YbNi2Ga2N (I4/mmm)
functional: ML-r2SCAN
plasma frequency: 3.48 eV

ScTi3Sn (P-1)
functional: ML-r2SCAN
plasma frequency: 1.45 eV

RhZr2Se4 (C2/m)
functional: ML-r2SCAN
plasma frequency: 2.73 eV

Pd4CuBi (C2/m)
functional: ML-r2SCAN
plasma frequency: 5.13 eV

DyAlCo2 (P4/mmm)
functional: ML-r2SCAN
plasma frequency: 3.10 eV

Ga2PdS5 (Cmcm)
functional: ML-r2SCAN+rVV10
plasma frequency: 0.69 eV

Y2Ru2Ga (Cmce)
functional: ML-r2SCAN
plasma frequency: 3.07 eV

Zr6Sn7Os3RhAu2 (P1)
functional: ML-r2SCAN
plasma frequency: 1.87 eV